Machine-learning estimates, not calculations

I4/mcm Co2B(110) on Fm-3m ThN(100) was studied in ML-estimated r²SCAN+rVV10, where its interfacial work of separation equals 3.53 J m⁻².

Within ML-estimated r²SCAN+rVV10, Pbcn Mo2C(101) on P63/mmc Mg(0001) is found to have an interfacial work of separation of 2.76 J m⁻².

Within ML-estimated r²SCAN+rVV10, Al (110)/hexagonal NbN (10-10) is found to have an interfacial work of separation of 2.45 J m⁻².

ScSi (010)/NdS (100) was studied in ML-estimated r²SCAN+rVV10, where its interfacial work of separation equals 1.15 J m⁻².

Within ML-estimated r²SCAN+rVV10, NbAu2 (11-20)/YGe3 (010) is found to have an interfacial work of separation of 3.45 J m⁻².

Within ML-estimated r²SCAN+rVV10, Ta4N5 (100)/NbC (100) is found to have an interfacial work of separation of 2.33 J m⁻².

Ca4As2O (001)/ZrCoBi (110) was studied in ML-estimated r²SCAN+rVV10, where its interfacial work of separation equals 1.06 J m⁻².

Ti6Ge5 (110)/CrB4 (001) was studied in ML-estimated r²SCAN+rVV10, where its interfacial work of separation equals 4.03 J m⁻².

Within ML-estimated r²SCAN+rVV10, Ni3Si (100)/TiAl (001) is found to have an interfacial work of separation of 5.56 J m⁻².

Pnma BaCl2(001) on Fm-3m KH(100) was studied in ML-estimated r²SCAN+rVV10, where its interfacial work of separation equals 0.36 J m⁻².

Within ML-estimated r²SCAN+rVV10, Ta2C (0001)/PbI2 (0001) (remark: this method failed a lab check: work of separation) is found to have an interfacial work of separation of 0.74 J m⁻².

Au (111)/Pd3Te2 (010) was studied in ML-estimated r²SCAN+rVV10, where its interfacial work of separation equals 1.81 J m⁻².

Mg (10-10)/Cu3Al (100) was studied in ML-estimated r²SCAN+rVV10, where its interfacial work of separation equals 2.03 J m⁻².

YSe (100)/TlInSe2 (110) was studied in ML-estimated r²SCAN+rVV10 (remark: this method failed a lab check: work of separation), where its interfacial work of separation equals 1.24 J m⁻².

Hf (0001)/hexagonal CdS (0001)A was studied in ML-estimated r²SCAN+rVV10 (remark: this method failed a lab check: work of separation), where its interfacial work of separation equals 2.84 J m⁻².

ferroelectric orthorhombic ZrO2 (100)/Cs2ZrCl6 (100) was studied in ML-estimated r²SCAN+rVV10, where its interfacial work of separation equals 0.27 J m⁻².

SrSn2As2 (0001)/Ti2GaC (0001) was studied in ML-estimated r²SCAN+rVV10, where its interfacial work of separation equals 2.03 J m⁻².

Within ML-estimated r²SCAN+rVV10, Co2FeSi (100)/CuCl (110) (remark: this method failed a lab check: work of separation) is found to have an interfacial work of separation of 1.46 J m⁻².

a film of Rh (111) on baddeleyite-structured ZrO2 (001) was studied in ML-estimated r²SCAN+rVV10 (remark: this method failed a lab check: a work of adhesion's change between two substrates), where its interfacial work of separation equals 1.63 J m⁻².

Tc (10-11)/As2Te3 (100) was studied in ML-estimated r²SCAN+rVV10 (remark: this method failed a lab check: work of separation), where its interfacial work of separation equals 2.82 J m⁻².

Within ML-estimated r²SCAN+rVV10, AlB2-type YSi2 (10-10)/ZnTe (110) (remark: this method failed a lab check: work of separation) is found to have an interfacial work of separation of 0.46 J m⁻².

SrHg (100)/NaN3 (01-12) was studied in ML-estimated r²SCAN+rVV10 (remark: this method failed a lab check: work of separation), where its interfacial work of separation equals 0.58 J m⁻².

Sb2Te (0001)/ZrB12 (111) was studied in ML-estimated r²SCAN+rVV10, where its interfacial work of separation equals 1.21 J m⁻².

Within ML-estimated r²SCAN+rVV10, HoTe (100)/V3B4 (001) is found to have an interfacial work of separation of 2.41 J m⁻².